# Machine-learning estimates for known or invented materials (not first-principles results)

- YAg2Ba [Fm-3m], neutral Y vacancy, Y-rich: ML-r²SCAN ΔEf 1.37 eV
- RbBa₁₄Al₇FeO₃₀ [P1̄, triclinic]: ML-r2SCAN+U formation energy per atom -2.91 eV per atom
- Dy₂Pt₆Zn [C2/m, monoclinic]: ML-r²SCAN B0 176 GPa
- CuAu (101) bonded to Hf-ended strontium hafnate (101) (orthorhombic perovskite type): ML-r2SCAN+rVV10 (remark: this method failed a lab check) work of separation 1.19 J m-2
- SiN₀.₁₂₄ glass (ρ = 2.368 g/cm³): ML-r²SCAN (remark: a learned potential made the glass) static dielectric constant ε0 16.8
- AuIn₂ (111)/h-BN monolayer: ML-r2SCAN+rVV10 work of separation without relaxation 0.28 J m-2
- LaHfO4 [P21/c], F on O's site: ML-r2SCAN with HSE06 band edges (remark: further charges may be stable) (+1/0) level relative to the valence band maximum 1.99 eV
- K₂Al₄O₇ [P6̄2m, hexagonal]: ML-r²SCAN valence-band hole effective mass 2.33 m_0
- zirconia/Ru₃Ni interface: ML-r²SCAN (remark: a learned potential made the glass; this method failed a lab check) effective metal work function 4.47 eV
- Ti₄VZn₆N₁₁ [Cm, monoclinic]: ML-HSE06 predicted band gap 2.76 eV
- C₅H₉NS₂ [P1̄, triclinic]: ML-r²SCAN high-frequency dielectric constant ε∞ (r2SCAN) 2.99
- UWS₆ [P2₁, monoclinic]: ML-r2SCAN+U low-frequency dielectric constant 11.2
- silver aluminum telluride (103) grown on Ca₄Bi₂O (001): ML-r2SCAN+rVV10 with HSE06 band edges valence band step from Ca₄Bi₂O to AgAlTe₂ -1.05 eV
- CaAgGe [Pnma, orthorhombic]: ML-r²SCAN room-temperature resistivity 30.9 micro-ohm cm
- YCd₃ [Pm3̄m, cubic]: ML-r²SCAN B0 63 GPa
- Hf–Sr–Ba–Si–O glass (19 at.% Hf, 11.1 at.% Sr, 7.5 at.% Ba, 2 at.% Si and 60.5 at.% O): ML-r2SCAN+rVV10 (remark: a learned potential made the glass) Young's modulus 76 GPa